Ta2O5(110) (B-type pentoxide type)–Pd(001) interface
functional: ML-r²SCAN+rVV10 with HSE06 band edges
electron barrier height: 2.34 eV

SrF2(110) (fluorite type)–TiAl(101) interface
functional: ML-r²SCAN+rVV10 with HSE06 band edges
electron barrier height: 2.55 eV

Pb(001) on Hf-ended SrHfO3(101) (orthorhombic perovskite structure)
functional: ML-r²SCAN+rVV10 with HSE06 band edges
electron barrier height: 2.58 eV

SnO2-terminated BaSnO3(001) (cubic perovskite type)–Ir(001) interface
functional: ML-r²SCAN+rVV10 with HSE06 band edges
electron barrier height: 0.39 eV

NiAl(110) on LiYF4(101) (scheelite structure)
functional: ML-r²SCAN+rVV10 with HSE06 band edges
electron barrier height: 3.80 eV

ZnAl2O4(001) (spinel type)–Cu(001) interface
functional: ML-r²SCAN+rVV10 with HSE06 band edges
electron barrier height: 2.42 eV

Cu2O(111) (cuprite type)–Ca(001) interface
functional: ML-r²SCAN+rVV10 with HSE06 band edges
electron barrier height: 0.54 eV

Rh(001) on LaAlO3(10−14) (rhombohedral perovskite structure)
functional: ML-r²SCAN+rVV10 with HSE06 band edges
electron barrier height: 2.05 eV